Surrogate-model predictions

Fm-3m ThP(100) on I4/mcm V5Si3(100) / estimated r2SCAN+rVV10 / work of separation: 2.8 J/m²
I4/mmm Pt2Si(101) on P63/mmc Cd(0001) / estimated r2SCAN+rVV10 / work of separation: 2.08 J/m²
MnF2 (100)/CdF2 (110) stack / estimated r2SCAN+rVV10 / work of separation: 0.69 J/m²
CuAl (001)/tetragonal PbTiO3 (100) stack / estimated r2SCAN+rVV10 (remark: this method failed a lab check: work of separation) / work of separation: 2.17 J/m²